# Estimates from a network trained on simulations for possibly hypothetical materials

formula  space group  theory  result
TiZrPdZn  F-43m, cubic  ML-r²SCAN  mass per unit volume 7.56 g/cm^3
La5Sn  Cmmm, orthorhombic  ML-r²SCAN  second-order elastic constant C12 24 GPa
BaBe2Sn3MoO12  P-1, triclinic  ML-r²SCAN  Poisson's coefficient ν 0.273
HfCoSi2  P4/nmm, tetragonal  ML-r²SCAN  shear-wave speed cs 3.51 km s⁻¹
Cs2RbPbCl5  P321  ML-r2SCAN+rVV10  energy spacing of the two uppermost valence bands 1.110 eV
ScV5As3  Imma, orthorhombic  ML-r²SCAN  N(EF) 0.542 per eV per atom
In6O7(WO4)2  Ccc2, orthorhombic  ML-r²SCAN  maximum shear piezoelectric coefficient d 9.6 pC/N
K5Y5Ti2Pb3Se15  P-1, triclinic  ML-r2SCAN shifted to the HSE06 gap + SOC  direct absorption onset at α = 10 μm⁻¹ 2.90 eV
Ni2P2O7  Amm2  ML-r2SCAN+U+rVV10  ΔE to next VB (same spin) 0.019 eV
GaY(PO3)2  R-3  ML-r2SCAN shifted to the HSE06 gap  direct absorption onset at α = 10 μm⁻¹ 5.27 eV
Rb14Ca7ThMg14P2O35  P-1  ML-r²SCAN  cohesive energy per atom 4.65 eV per atom
Sr6Ga2Fe3Pt7  P-6m2  ML-r2SCAN+rVV10  L* value 74.0
Hf8Ti24ZnBi12Au3  P4/mmm  ML-r²SCAN  AU 0.48
Sr2CdP2  Cmc2_1, orthorhombic  ML-r2SCAN and r2SCAN+rVV10  real part of the refractive index 2.83
Sc4NiPd3  Pmm2  ML-r²SCAN  bulk modulus (K) 109 GPa
Mn3Pd  Fd-3m, cubic  ML-r²SCAN  N(EF) 0.505 per eV per atom